Compound, Symmetry, Case, Theory, Remark, Result
Cu4In3SbSr2, #115, -, ML-DFT (r2SCAN), -, solar energy absorption of an opaque layer 34.6 %
antifluorite Na2O, -, at 300 K, ML-DFT (r2SCAN), -, κ_lat 10.4 W/mK
CNiSc, #156, -, ML-r2SCAN+rVV10, -, magnitude of the spin polarisation P at the Fermi energy 8.7 %
Ge3Mo2O14Si, #2, at 300 K, ML-r2SCAN+U, -, median τ_ph (heat carriers) 5.6 ps
La2AgZn5, Cmcm, -, ML-DFT (r2SCAN), -, plasmonic quality factor −ε_1/ε_2 at 633 nm 0.50
Ho4RuIn, C2/c, -, ML-DFT (r2SCAN), 4f moments left out, charge-current spin polarization P_j -4 %
As3LaTh2, #71, -, ML-r2SCAN+rVV10, -, reflectivity at 650 nm 22.2 %
MgMn2P4Zn4, #148, -, ML-DFT (r2SCAN), -, T_Debye 375 K